CaMgSi<sub>2</sub>O<sub>6</sub> (C2/c, No. 15), neutral Si-site vacancy (V<sub>Si</sub>), under silicon-rich conditions; ML-r2SCAN; energy of formation: 12.38 eV
ordered Ba<sub>0.5</sub>Sr<sub>0.5</sub>PdIn (P-3m1, No. 164), neutral Pd-site vacancy (V<sub>Pd</sub>), under palladium-rich conditions; ML-r2SCAN; energy of formation: 1.28 eV
LuF<sub>3</sub> (R-3c, No. 167), neutral Lu-site vacancy (V<sub>Lu</sub>), under lutetium-rich conditions; ML-r2SCAN; energy of formation: 16.49 eV
Sr5Ca5Po4Ge4 (Immm), neutral Po vacancy, Po-rich; ML-r2SCAN; energy of formation: 3.39 eV
Ca<sub>6</sub>Mg<sub>2</sub>HgTe<sub>9</sub> (P6<sub>3</sub>, No. 173), neutral Te-site vacancy (V<sub>Te</sub>), under tellurium-rich conditions; ML-r2SCAN+rVV10; energy of formation: 1.99 eV
Cs<sub>6</sub>Ti<sub>2</sub>O<sub>7</sub> (P2<sub>1</sub>/c, No. 14), neutral O-site vacancy (V<sub>O</sub>), under oxygen-rich conditions; ML-r2SCAN; energy of formation: 5.86 eV
Ba<sub>2</sub>InUS<sub>6</sub> (Pmn2<sub>1</sub>, No. 31), neutral U-site vacancy (V<sub>U</sub>), under uranium-rich conditions; ML-r2SCAN; energy of formation: 7.36 eV
Sr3CaRu2O9 (P-3m1), neutral Ru vacancy, Ru-rich; ML-r2SCAN; energy of formation: 7.80 eV
CaYSb4Rh2 (Cm), neutral Sb vacancy, Sb-rich; ML-r2SCAN; energy of formation: 1.18 eV
TiZr3O8 (P3121), neutral O vacancy, O-rich; ML-HSE06; energy of formation: 5.62 eV
Sc<sub>15</sub>Rh<sub>20</sub>Cr<sub>13</sub> (F-43m, No. 216), neutral Cr-site vacancy (V<sub>Cr</sub>), under chromium-rich conditions; ML-r2SCAN; energy of formation: 0.76 eV
Ti12Pt9Zn4 (F-43m), neutral Pt vacancy, Pt-rich; ML-r2SCAN; energy of formation: 2.50 eV
CdAl4As3PSe (R3m), neutral Se vacancy, Se-rich; ML-HSE06; energy of formation: 2.47 eV
ordered K<sub>0.25</sub>Na<sub>1.75</sub>S (P1, No. 1), neutral Na-site vacancy (V<sub>Na</sub>), under sodium-rich conditions; ML-r2SCAN; energy of formation: 2.38 eV
InTlZr₆Mg₂Sm (No. 123), V_Mg⁰, under magnesium-rich conditions; ML-r2SCAN; energy of formation: 1.84 eV
Co<sub>5</sub>P<sub>2</sub>B (I4/mcm, No. 140), neutral B-site vacancy (V<sub>B</sub>), under boron-rich conditions; ML-r2SCAN; energy of formation: 0.40 eV
BaAu3GaS4 (C2221), neutral Au vacancy, Au-rich; ML-r2SCAN+rVV10; energy of formation: 0.76 eV
K7Be4CsTe4 (P-43m), neutral Te vacancy, Te-rich; ML-r2SCAN+rVV10; energy of formation: 4.52 eV
Cr<sub>4</sub>Bi<sub>3</sub> (C2/m, No. 12), neutral Bi-site vacancy (V<sub>Bi</sub>), under bismuth-rich conditions; ML-r2SCAN; energy of formation: 1.46 eV
ordered HfGa<sub>0.5</sub>Al<sub>0.5</sub> (I4<sub>1</sub>md, No. 109), neutral Hf-site vacancy (V<sub>Hf</sub>), under hafnium-rich conditions; ML-r2SCAN; energy of formation: 2.81 eV
Mg<sub>8</sub>Pt<sub>6</sub>Si (R-3, No. 148), neutral Mg-site vacancy (V<sub>Mg</sub>), under magnesium-rich conditions; ML-r2SCAN; energy of formation: 2.28 eV
MnFe2Ni (I4/mmm), neutral Ni vacancy, Ni-rich; ML-r2SCAN; energy of formation: 2.09 eV
Zr<sub>2</sub>AlB<sub>2</sub> (Cmmm, No. 65), neutral B-site vacancy (V<sub>B</sub>), under boron-rich conditions; ML-r2SCAN; energy of formation: 2.50 eV
RaW<sub>2</sub>O<sub>4</sub> (P6<sub>3</sub>22, No. 182), neutral Ra-site vacancy (V<sub>Ra</sub>), under radium-rich conditions; ML-r2SCAN; energy of formation: 3.45 eV
Cd4SeS3 (R3m), neutral Se vacancy, Se-rich; ML-HSE06; energy of formation: 2.53 eV
CaW<sub>2</sub>Si<sub>9</sub> (P6/mmm, No. 191), neutral W-site vacancy (V<sub>W</sub>), under tungsten-rich conditions; ML-r2SCAN; energy of formation: 2.78 eV
TaRh<sub>2</sub>Te<sub>6</sub> (C2/m, No. 12), neutral Rh-site vacancy (V<sub>Rh</sub>), under rhodium-rich conditions; ML-r2SCAN; energy of formation: 2.16 eV
Zr3Zn10Mo3O20 (I41md), neutral Zr vacancy, Zr-rich; ML-r2SCAN; energy of formation: 6.74 eV
Mg<sub>2</sub>ZnSi<sub>3</sub>B<sub>4</sub> (C2/m, No. 12), neutral Mg-site vacancy (V<sub>Mg</sub>), under magnesium-rich conditions; ML-r2SCAN; energy of formation: 1.44 eV
NbNOF<sub>6</sub> (P4<sub>2</sub>cm, No. 101), neutral Nb-site vacancy (V<sub>Nb</sub>), under niobium-rich conditions; ML-r2SCAN; energy of formation: 15.67 eV
Mg14HgZnO16 (P-1), neutral Hg vacancy, Hg-rich; ML-r2SCAN; energy of formation: 1.17 eV
EuMg<sub>2</sub>Bi<sub>2</sub> (P-3m1, No. 164), neutral Eu-site vacancy (V<sub>Eu</sub>), under europium-rich conditions; ML-r2SCAN+rVV10; energy of formation: 2.30 eV